Machine-learning estimates for materials that may not exist (not simulated directly):

ML-r²SCAN run on HfCoPdGa (F-43m) finished: Drude plasma energy ħΩ_p = 3.21 eV
ML-r²SCAN run on La2Ir3PtAs4 (P-4m2) finished: Drude plasma energy ħΩ_p = 3.58 eV
ML-r²SCAN run on ScZrRhAu (P4mm) finished: Drude plasma energy ħΩ_p = 5.01 eV
ML-r²SCAN+rVV10, from the Fermi surface run on ZnNi2Se3 (P-3m1) finished: average plasma frequency = 1.74 eV
ML-r²SCAN run on Gd2La5 (C2/m) finished: Drude plasma energy ħΩ_p = 2.24 eV
ML-r²SCAN run on La7Y4Zn8Ga6Cu2Rh5 (P-1) finished: Drude plasma energy ħΩ_p = 2.30 eV
ML-r²SCAN run on ScInAl (Cm) finished: Drude plasma energy ħΩ_p = 3.62 eV
ML-r²SCAN run on La4Nb8Zn3Cu (P4/mmm) finished: Drude plasma energy ħΩ_p = 3.66 eV
ML-r²SCAN run on V2Ni2Pd2InZn (P-4m2) finished: Drude plasma energy ħΩ_p = 2.80 eV
ML-r²SCAN run on Hf5PdZn4 (P4/mmm) finished: Drude plasma energy ħΩ_p = 2.67 eV
ML-r²SCAN run on Ta2NbZn (P4/mmm) finished: Drude plasma energy ħΩ_p = 5.05 eV
ML-r²SCAN+rVV10 run on SbAs (R3m) finished: Drude plasma energy ħΩ_p = 1.94 eV
ML-r²SCAN run on Fe4NiIr7 (Pbam) finished: Drude plasma energy ħΩ_p = 3.11 eV
ML-r²SCAN run on YNi5Zn7 (Imm2) finished: Drude plasma energy ħΩ_p = 3.98 eV
ML-r²SCAN run on MnCoSi2 (P4/mmm) finished: Drude plasma energy ħΩ_p = 4.27 eV
ML-r²SCAN run on Pt2CuSi4 (R-3m) finished: Drude plasma energy ħΩ_p = 5.98 eV
ML-r²SCAN run on AlMg4Ag5 (P4/mmm) finished: Drude plasma energy ħΩ_p = 7.40 eV
ML-r²SCAN run on Cd3Al5 (Cmmm) finished: Drude plasma energy ħΩ_p = 9.31 eV
ML-r²SCAN run on La4SnGa12 (Im-3m) finished: Drude plasma energy ħΩ_p = 3.99 eV
ML-r²SCAN run on Ag9Zn2Al (P4/mmm) finished: Drude plasma energy ħΩ_p = 7.89 eV
ML-r²SCAN run on NbCr2CoO8 (Amm2) finished: Drude plasma energy ħΩ_p = 0.81 eV
ML-r²SCAN run on Sr10La10PuMg4Ga (Amm2) finished: Drude plasma energy ħΩ_p = 1.17 eV
ML-r²SCAN run on MgCrRh4In2 (P4/mmm) finished: Drude plasma energy ħΩ_p = 2.21 eV
ML-r²SCAN run on NiPt4TiGa2 (P4/mmm) finished: Drude plasma energy ħΩ_p = 3.63 eV
ML-r²SCAN run on Ti14Mn21Zn11Mo7Pd (Cmmm) finished: Drude plasma energy ħΩ_p = 1.88 eV
ML-r²SCAN run on CaN (Fm-3m) finished: ħω_p (r²SCAN) = 4.08 eV
ML-r²SCAN run on Sr2Zn3Ga (Pmm2) finished: Drude plasma energy ħΩ_p = 4.59 eV
ML-r²SCAN run on Ti6MgCu5 (Imma) finished: Drude plasma energy ħΩ_p = 2.66 eV
ML-r²SCAN run on Ti4Ga (I4/m) finished: Drude plasma energy ħΩ_p = 2.51 eV
ML-r²SCAN run on Mg3Fe2PdIn3 (P-62m) finished: Drude plasma energy ħΩ_p = 3.18 eV
ML-r²SCAN run on Hf6Rh7Al16 (Fm-3m) finished: Drude plasma energy ħΩ_p = 2.48 eV
ML-r²SCAN run on TcRhAl2 (Fm-3m) finished: Drude plasma energy ħΩ_p = 6.22 eV